The following values are all machine-learning estimates of the named functional's results, rather than calculations or measurements. Some random noise has been added.

If you need the interfacial work of separation for Sb(0001) on TiSi(210) with boron impurities at 8.2e14 cm⁻² where the two meet (remark: this method has passed no lab check, and failed one on pairs that react), estimated r2SCAN+rVV10 gives 0.9 J m-2.
As for the interface between Pb(111) and B-ended VB2(0001) containing an amount of nitrogen equivalent to 0.43 ML (remark: not checked against measurements), the impurity-modified work of separation with estimated DFT-r2SCAN comes out at about 0.7 J m-2.
Evaluating the relaxed work of separation (impurity left on the energetically preferred surface) for the NiAl(110)/LiAlO2(100) boundary decorated with 3.9 atoms of oxygen per square nanometre (remark: this method failed a lab check: a work of adhesion's change between two substrates) with estimated r2SCAN+rVV10 gives 0.5 J m-2.
Question: For the TiN(001)-on-Pd2Si(11-21) interface carrying chlorine at 0.33 monolayer coverage (remark: not checked against measurements), what is the relaxed work of separation (cost per unit area of detaching the film, with the impurity on the more favourable face) in estimated DFT-r2SCAN? Answer: about 0.3 J m-2.
We report the estimated r2SCAN+rVV10 relaxed work of separation (impurity left on the energetically preferred surface) for Rh(111) deposited over 2.0e14 atoms/cm² of aluminum on IrO2(101) (remark: this method has passed no lab check, and failed one on pairs that react) as 2.6 J m-2.
Method: estimated r2SCAN+rVV10; property: work of separation after relaxation; structure: a layer of Ag(111) on a substrate of MgAl2O4(001) with chromium at 10.7 atoms per nm² sandwiched between them (remark: this method failed a lab check: a work of adhesion's change between two substrates); value: 1.3 J m-2.
Checked the estimated DFT-r2SCAN film-substrate work of separation (including relaxation, with the impurity remaining on the surface where it is more stable) for the Co(0001)/tetragonal zirconia-type HfO2(001) stack with 10.2 atoms of manganese per square nanometre between the layers (remark: not checked against measurements) and got 1.7 J m-2.
Estimated r2SCAN+rVV10 | the Cu(111)/B2O3(01-11) stack with 1/4 ML of carbon between the layers (remark: this method failed a lab check: a work of adhesion's change between two substrates) | separation energy per unit area (after relaxation, impurity kept on the side that minimizes the energy) | about 0.1 J m-2
Method: estimated r2SCAN+rVV10; property: work of separation after relaxation; structure: the Au(001)/IrO2(110) interface with 2.5e14 atoms/cm² of nitrogen (remark: this method has passed no lab check, and failed one on pairs that react); value: about 1.4 J m-2.
Within the estimated r2SCAN+rVV10 approximation, the impurity-modified work of separation for the Rh(001)/corundum-type Ga2O3(11-20) stack with a sheet density of 2.6e14 carbon atoms per cm² between the layers (remark: this method failed a lab check: a work of adhesion's change between two substrates) takes the value 1.6 J m-2.
